Output of a DFT surrogate for possibly hypothetical materials.

| Crystal | Space group | Theory | Remark | Predicted VBM–CBM gap [eV] |
|---|---|---|---|---|
| ScGaSiO5 | I4/m | ML-HSE06 | - | 5.63 |
| tetragonal Ba₂FO₅TlZr | No. 99 | ML-HSE06 | - | 2.46 |
| RaFe2(N2O7)2 | P-1 | ML-HSE06 | - | 3.93 |
| Ba2TmF7 | P21/c | ML-HSE06 | 4f levels left out | 9.29 |
| triclinic S₅Si₃ | No. 2 | ML-HSE06 | - | 3.31 |
| Cd2ZnTe2S | Cmc21 | ML-HSE06+D3 | - | 1.91 |
| orthorhombic Si₂Te | No. 64 | ML-HSE06 | - | 0.06 |
| orthorhombic KO₄SnY | No. 62 | ML-HSE06 | - | 4.35 |
| trigonal F₂₂Li₂Nb₂Rh₂Si | No. 150 | ML-HSE06 | - | 4.13 |
| triclinic AsBr₂Re₄S₈ | No. 2 | ML-HSE06 | - | 2.05 |
| monoclinic AtS₁₅V₁₆ | No. 8 | ML-HSE06 | - | 1.11 |
| orthorhombic FeMn₆NiSe₁₂ | No. 25 | ML-HSE06 | - | 0.00 |